Crystal & Symmetry & Case & Method & Remark & Charge-state transition level (+/0) referenced to the VBM [eV] \\
\hline
monoclinic Mg$_2$Ge$_2$AsP$_3$ & No. 5 & substitutional oxygen on the phosphorus site & ML-r2SCAN with HSE06 band edges & further charges may be stable & 0.6 \\
Ba3V2S8 & C2/c & Br on S's site & ML-DFT-HSE06 & further charges may be stable & 1.1 \\
tetragonal Ba$_4$AgGdO$_6$ & No. 115 & gadolinium vacancy & ML-r2SCAN with HSE06 band edges & further charges may be stable & 0.5 \\
trigonal Bi$_2$SO$_6$ & No. 150 & sulfur vacancy & ML-r2SCAN with HSE06 band edges & further charges may be stable & 1.0 \\
CaMgSi & Pnma & Tb on Ca's site & ML-DFT-HSE06 & further charges may be stable; 4f levels left out & 0.3 \\
orthorhombic Ba$_2$Sr(BO$_3$)$_2$ & No. 22 & oxygen vacancy & ML-r2SCAN with HSE06 band edges & further charges may be stable & 3.3 \\
triclinic Bi$_4$V$_2$O$_{11}$ & No. 2 & substitutional molybdenum on the vanadium site & ML-DD-RSH-CAM & further charges may be stable & 2.6 \\
monoclinic La$_2$InN$_3$ & No. 15 & indium vacancy & ML-DFT-HSE06 & further charges may be stable & 1.2 \\